Estimated by a model fitted to DFT

formula	symmetry	system	theory	remark	result
cubic diamond (C)	-	P at a substitutional site paired with a Fe interstitial	surrogate HSE06	shallow levels aren't counted	(2+/+) level relative to the valence band maximum 2.24 eV
rhombohedral AlLaO3	-	Hf at the Al position paired with Zr at the La position	estimated HSE06	shallow levels aren't counted	(+/0) level relative to the valence band maximum 5.22 eV
alpha-Al2O3	R-3c, no. 167	Cl at the O position paired with Mo at the Al position	ML-predicted HSE06	shallow levels aren't counted	(−/2−) level relative to the valence band maximum 7.63 eV
monoclinic ZrO2	P21/c	Ag on Zr's site next to K on Zr's site	ML-predicted HSE06	shallow levels aren't counted	(2−/3−) level relative to the valence band maximum 2.01 eV
4H-SiC	-	F at the C position paired with a Co interstitial	ML-predicted HSE06	shallow levels aren't counted	(2+/+) level relative to the valence band maximum 1.64 eV
monoclinic HfO2	P21/c	B on Hf's site next to Li on Hf's site	estimated HSE06	shallow levels aren't counted	(+/0) level relative to the valence band maximum 0.69 eV
h-BN	-	Nb at the B position paired with O at the N position	ML-HSE06	shallow levels aren't counted	(3+/2+) level relative to the valence band maximum 0.35 eV
wurtzite AlN	P63mc, no. 186	O at the N position paired with a Co interstitial	estimated HSE06	shallow levels aren't counted	(0/−) level relative to the valence band maximum 5.37 eV